Estimates, from a fitted model

Columns: ML-estimated room-temperature thermal conductivity [W m⁻¹ K⁻¹]; ML-estimated formation enthalpy [eV/atom]; ML-estimated hardness [GPa]; ML-estimated shear modulus [GPa]
SrFCl₀.₉Br₀.₁ = 1.63 -3.6 1.1 26.1
Sr2Si0.91Ge0.09 = 0.92 -0.44 1.8 18.1
Mg₂As₂S₅ = 1.92 -0.9 1.6 20.8
CrGe₂ = 3.87 -0.04 4.9 85
HoMg₀.₉₅Zn₀.₀₅Bi = 2.04 -0.64 2.2 32.1
MgSiN2Yb0.02S0.0225O0.0075 = 18.7 -1.4 16 104
Sc₀.₃₁Al₀.₆₉N = 11.4 -1.7 15 95
Sr2MnPO6 = 2.69 -2.9 10 57
Mn₃Ge₂Te₆ = 1.60 -0.34 1.6 14.5
Bi₀.₅₂Sb₁.₄₈S₃ = 0.83 -0.29 1.0 17.9
AgCd₀.₄Sr₀.₆O₂.₀₆ = 2.14 -1.3 4.7 39.7
La₀.₀₁Sr₁.₉₉Nb₂O₇ = 1.35 -3.2 6.6 59
K₂FeS₁₅ = 1.32 -0.38 1.1 7.4
Ag₄TeI₂O₄ = 0.367 -0.52 1.5 10.3
NF₃ = 2.02 -0.56 0.56 2.87
SrP₂H₁₂CBr₂O₁₁ = 1.04 -1.5 1.1 12.2
Li₈GeS₆ = 3.01 -1.3 2.5 23.1
LiIn₁.₈₇Sn₀.₁₃S₄ = 1.93 -0.9 2.5 23.1
Ge₀.₇Sn₀.₃ = 7.8 0.03 4.7 36.4
Rb2BLuF8 = 1.30 -3.6 1.9 15.3
YPdIn = 13.1 -0.9 3.4 30.7
Si₃Al₄ (space group P6₃/m, No. 176) = 8.1 -0.04 4.9 43.2
Na₀.₈₅Rb₀.₁₅Br = 1.53 -1.9 0.15 10.4
Sc4As0.8Ge0.2S3 = 17.1 -2.0 6.0 58